# Surrogate-model predictions for known or invented materials

Compound	Space group	Case	Method	Remark	Result
non-crystalline (Ta2O5)0.325(SiO2)0.344(TiO2)0.331	-	-	ML-r2SCAN	a learned potential made the glass	estimated energy gap including band tails 3.34 eV
PdLi2IrO6	P21/c	(111) surface	ML-RPBE	-	ΔE_Cl (RPBE) 0.02 eV
hexagonal YB2(10-11)/413 MAX phase AlTi4N3(0001)	-	-	ML-r2SCAN+rVV10	this method failed a lab check	work of separation (WoS) 3.58 J/m²
BaZn3O4	Pmn21	-	ML-r2SCAN	-	B_0 108 GPa
LaHfSbO6	C2	Hf/La site exchange, charge: 0	ML-r2SCAN	-	ΔE for site exchange of a nearby atom pair 2.45 eV
non-crystalline As48Te35S17 (at.%)	-	-	ML-r2SCAN	a learned potential made the glass	DC dielectric constant 19.2
non-crystalline (Ta2O5)0.55(Y2O3)0.27(Al2O3)0.18	-	-	ML-r2SCAN with HSE06's shift	a learned potential made the glass; this method failed a lab check	estimated Tauc bandgap E_g 4.91 eV
ZrSi2N4	I41/a	-	ML-r2SCAN	-	hole eff. mass 1.42 m0
LaRuSi3	I4mm	-	ML-r2SCAN	without LO-TO splitting	highest optical phonon frequency at Γ 370 1/cm
GaSb/InAsP (P content 25%) heterojunction, coherently strained to (001)-oriented In0.8125Al0.1875P	-	-	ML-HSE06 + spin-orbit coupling	this method failed a lab check	valence-band edge of GaSb above that of InAs0.75P0.25 0.86 eV
Ba3Sn5PbSO16	R3m	-	ML-r2SCAN	-	B_0 119 GPa
Ba8Sr4Sb6Te3	Cc	-	ML-r2SCAN	-	optical dielectric constant calculated with r2SCAN 7.68